Learned estimates of DFT results for real and hypothetical materials (not first-principles results).

We ran ML-DFT (r2SCAN) on Pd3Si4(20-3) surface [No. 12] and found that its work function φ is 4.73 eV. When NbVZn4Si2(113) surface [No. 123] is calculated with ML-DFT (r2SCAN), the work function φ is 4.42 eV.